# Properties predicted by machine learning for materials that may not exist

ML-r2SCAN with HSE06 band edges run on BaAl4O7 (C2/c), N on O's site, in the growth that favours it most (remark: further charges may be stable) finished: ΔHf (EF = E_VBM + Eg/2) = 1.77 eV
ML-r2SCAN+rVV10 run on BiPtO4 (Pna21) finished: E_f = -0.91 eV/atom
ML-r2SCAN run on Gd2Mn2O7 (Fd-3m) finished: Tr(κL)/3 of the isotopically pure material at room temperature (BTE, r2SCAN functional) = 5.4 W/(m·K)
ML-HSE06 on a learned potential's paths run on In2GaAlP4 (I-42m), Ga interstitial migration, ion charge: 3, path: the easiest finished: migration barrier = 1.24 eV
ML-r2SCAN+rVV10 run on CeTh2Sn3O3 (C2/m), (1 0 0) facet finished: workfunction = 3.68 eV
ML-HSE06 + SOC run on Mg0.25Zn0.75Se–AlP heterointerface on a (001) Ge substrate (remark: this method failed a lab check) finished: band offset VBM(first layer) − VBM(second layer) = -0.33 eV
ML-r2SCAN run on Mg2In2TeSe3 (Cm) finished: bulk modulus B0 = 36.6 GPa
ML-r2SCAN+rVV10 with HSE06 band edges run on Hf(10-10) contact to 1L-Bi2Te3 (remark: this method failed a lab check) finished: Schottky barrier Φn = -0.55 eV